Estimates for ideal, clean interfaces

Task: estimate the surrogate r2SCAN+rVV10 result for P63/mmc lutetium(0001)/Fm-3m lithium antimonide (100) (remark: this method failed a lab check: work of separation).
Answer: ideal work of separation (W_sep) 1.46 J/m2

Task: estimate the surrogate r2SCAN+rVV10 result for Pm-3m LaZn(110)/Ima2 dicalcium aluminate (010) (remark: this method failed a lab check: work of separation).
Answer: ideal work of separation (W_sep) 1.85 J/m2

Task: estimate the surrogate r2SCAN+rVV10 result for Im-3m tantalum(110)/I23 bismuth silicon oxide (110) (remark: this method failed a lab check: work of separation).
Answer: ideal work of separation (W_sep) 3.72 J/m2

Task: estimate the surrogate r2SCAN+rVV10 result for P42/mnm molybdenum dioxide (001)/P212121 silver metasilicate (001) (remark: this method failed a lab check: work of separation).
Answer: ideal work of separation (W_sep) 1 J/m2

Q: What does surrogate r2SCAN+rVV10 give for P63/mmc Re(10-10) on F-43m AlP(100) (remark: this method failed a lab check: work of separation)?
A: The ideal work of separation (W_sep) is 3.41 J/m2.

Task: estimate the surrogate r2SCAN+rVV10 result for P63/mmc zirconium(10-10)/P21/m Ta2Se3(10-1).
Answer: ideal work of separation (W_sep) 2.1 J/m2

Task: estimate the surrogate r2SCAN+rVV10 result for Fm-3m ThGe(100)/P63/mmc zirconium(10-11).
Answer: ideal work of separation (W_sep) 2.82 J/m2

Task: estimate the surrogate r2SCAN+rVV10 result for P213 PtAl(110)/P63/mcm Hf5Si3(10-10).
Answer: ideal work of separation (W_sep) 4.23 J/m2

Q: What does surrogate r2SCAN+rVV10 give for P4/mmm CoPt(001)/R-3m RbErO2(0001) (remark: this method failed a lab check: work of separation)?
A: The ideal work of separation (W_sep) is 0.52 J/m2.

Q: What does surrogate r2SCAN+rVV10 give for nickel(111) deposited on Ti-terminated orthorhombic perovskite-type calcium titanate (010) (remark: this method failed a lab check: a work of adhesion's change between two substrates)?
A: The separation work is 1.52 J/m2.

Task: estimate the surrogate r2SCAN+rVV10 result for I4/mmm titanium trialuminide (112)/I41/a CaZnF4(001) (remark: this method failed a lab check: work of separation).
Answer: ideal work of separation (W_sep) 1.14 J/m2

Task: estimate the surrogate r2SCAN+rVV10 result for Imm2 copper germanium telluride (101)/P4/mmm CuAu(101).
Answer: ideal work of separation (W_sep) 1.42 J/m2

Q: What does surrogate r2SCAN+rVV10 give for nickel(111) deposited on K2NiF4-type strontium orthotitanate (001) (remark: this method failed a lab check: a work of adhesion's change between two substrates)?
A: The separation work is 1.17 J/m2.

Q: What does surrogate r2SCAN+rVV10 give for Fm-3m nickel(111)/I4/mmm Ba2ZrS4(001) (remark: this method failed a lab check: work of separation)?
A: The ideal work of separation (W_sep) is 1.37 J/m2.

Q: What does surrogate r2SCAN+rVV10 give for Pbcn FeAl3Si2(001)/P42/ncm gold(I) bromide (001) (remark: this method failed a lab check: work of separation)?
A: The ideal work of separation (W_sep) is 1.6 J/m2.

Q: What does surrogate r2SCAN+rVV10 give for P42/mnm iridium oxide (110)/I-42d silica(001) (remark: this method failed a lab check: work of separation)?
A: The ideal work of separation (W_sep) is 2.3 J/m2.

Q: What does surrogate r2SCAN+rVV10 give for Pmn21 silver thiophosphate (100)/F-43m silver iodide (100)?
A: The ideal work of separation (W_sep) is 0.88 J/m2.

Task: estimate the surrogate r2SCAN+rVV10 result for Pa-3 PdAs2(111) on P63/mmc Sr(10-10).
Answer: ideal work of separation (W_sep) 2.65 J/m2

Task: estimate the surrogate r2SCAN+rVV10 result for Fm-3m scandium monoselenide (100)/P-3m1 hafnium diselenide (0001) (remark: this method failed a lab check: work of separation).
Answer: ideal work of separation (W_sep) 0.55 J/m2

Task: estimate the surrogate r2SCAN+rVV10 result for Pm-3m uranium trioxide (100)/Fm-3m calcium selenide (100).
Answer: ideal work of separation (W_sep) 0.64 J/m2

Task: estimate the surrogate r2SCAN+rVV10 result for P-4m2 AlGaAs2(112) [zincblende (110)]/Pmc21 AlInN2(100) [wurtzite (11-20)].
Answer: ideal work of separation (W_sep) 1.5 J/m2

Q: What does surrogate r2SCAN+rVV10 give for Fm-3m silver chloride (100)/Pnma lanthanum indate (100)?
A: The ideal work of separation (W_sep) is 0.85 J/m2.

Q: What does surrogate r2SCAN+rVV10 give for P6/mmm titanium diboride (10-12)/Im-3m chromium(110)?
A: The ideal work of separation (W_sep) is 5.15 J/m2.

Task: estimate the surrogate r2SCAN+rVV10 result for Im-3m Na(110) on Pm-3m ScAl3(100).
Answer: ideal work of separation (W_sep) 1.03 J/m2